Estimates, from a fitted model

Columns: ML-estimated Debye temperature Θ_D [K]; ML-estimated enthalpy of formation from the elements [eV per atom]
strontium bismuth selenide (SrBiSe$_{3}$): 185 -1.07
Sc-Fe compound ScFe: 391 -0.16
Ba$_{0.85}$Ir$_{4}$As$_{11.4}$Al$_{0.6}$: 304 -0.53
Zr$_{2}$InPt$_{2}$Sb$_{0.25}$Bi$_{0.75}$: 281 -0.98
Pb-Cd-Lu compound Pb$_{0.85}$Cd$_{0.15}$Lu (Fm$\bar{3}$m, no. 225): 164 -0.53
rubidium molybdenum oxide (Rb$_{2}$Mo$_{9}$O$_{11}$): 344 -1.71
rubidium cobalt chloride (Rb$_{3}$CoCl$_{5}$): 174 -1.88
BaSb2Co2: 247 -0.47